Source of all values: a machine-learned model estimating the named method's output, not calculations or measurements. Some random noise has been added.

Within the estimated HSE06 approximation, the binding energy (positive if they attract) (between neutral defects) for a defect pair of a nitrogen atom occupying a phosphorus lattice site and nickel in an interstitial position in ZB indium phosphide takes the value 0.9 eV.
Question: For Te on O's site next to interstitial Au in cubic Sc2O3 (Ia-3), what is the association energy (energy released on pairing) for neutral pair from neutral constituents in estimated HSE06? Answer: 0.8 eV.
The entry for substitutional arsenic on the Si site at the Nb3Ga/Si (111) interface (remark: an idealized interface) records the estimated r²SCAN dopant segregation energy (positive if the dopant prefers the semiconductor interior to every interface site) as about -0.56 eV.
Estimated pair binding energy (neutral defects, positive = bound) for Cu on the Ge site neighboring a S interstitial (Cu(Ge)–S(i)) in zinc-blende SiGe (No. 216, atomically ordered alloy) (estimated HSE06): 1.40 eV.
If estimated r2SCAN+rVV10 is used for the Bi (0001)/Ta-terminated aluminium diboride-structured TaB2 (0001) interface after the addition of 8.9e14 boron atoms per square centimetre (remark: this method has passed no lab check, and failed one on pairs that react), the resulting relaxed work of separation is 1.53 J/m2.
[estimated r²SCAN] The separation energy per unit area (after relaxation, impurity kept on the side that minimizes the energy) for the Ag (111)-on-orthorhombic perovskite-structured LaGaO3 (010) interface carrying 8.8e14 carbon atoms per square centimetre (remark: not checked against measurements) is about 0.1 J/m2.
Estimated HSE06 Eb for neutral pair from neutral constituents (positive if bound) for the tellurium-cobalt pair (Te_Ge–Co_Ge) in diamond-cubic Ge: 1.94 eV.
According to estimated HSE06, the binding energy (positive if they attract) (between neutral defects) for Hf on Ge's site next to Zr on Ge's site in diamond-cubic Ge (Fd-3m) equals 2.1 eV.
For the Cu_{Si}–Bi_{C} complex in 3C-CSi, the complex binding energy for neutral defects (positive = bound) at the estimated HSE06 level of theory is 4.01 eV.
Method: estimated HSE06; property: Eb for neutral pair from neutral constituents (isolated defects minus complex); structure: the Al-O pair (Al_Zr–O_i) in monoclinic zirconia; value: 0.7 eV.
Estimated HSE06 puts the E_bind (positive = bound) for neutral defects for the aluminum–bromine complex (Alᵢ–Br(O)) in alpha-quartz silica at -0.54 eV.
For the complex formed by a La substitutional on In and interstitial Zn (La_In–Zn_i) in indium gallium zinc oxide InGaZnO4 (P2/m, monoclinic, modeled as an ordered alloy), the binding energy (positive if they attract) (between neutral defects) at the estimated HSE06 level of theory is about 0.5 eV.
We consider Cu (001) on MnP-structured NiSi (011) with fluorine at a dose of 9.8e14 cm^-2 trapped beneath the film (remark: this method has passed no lab check, and failed one on pairs that react), for which the estimated r2SCAN+rVV10 separation energy per unit area (after relaxation, impurity kept on the side that minimizes the energy) is 0.39 J/m2.
Going by estimated r²SCAN, the segregation energy (negative when the best interface site is more stable than a site inside the semiconductor) for tungsten at an interstitial site at the interface between ZrC and Si (111) (remark: an idealized interface) should be about -2.4 eV.
